Machine-learning estimates, not calculations

Formula  Symmetry  System  Functional  Remark  Result
InGaZnO4  P2/m  N on O's site next to interstitial Fe, an ordered alloy  estimated HSE06 hybrid DFT  shallow levels aren't counted  (2+/3+) CTL above the VBM 0.79 eV
monoclinic HfO2  -  W_Hf-W_Hf  estimated HSE06 hybrid DFT  shallow levels aren't counted  (+/2+) CTL above the VBM 3.28 eV
monoclinic ZrO2  -  Mg_Zr-Nb_Zr  surrogate HSE06 hybrid DFT  shallow levels aren't counted  (3−/2−) CTL above the VBM 4.84 eV
diamond cubic Si  Fd-3m  Pd_Si-Cl_i  ML-predicted HSE06 hybrid DFT  shallow levels aren't counted  (0/+) CTL above the VBM 0.58 eV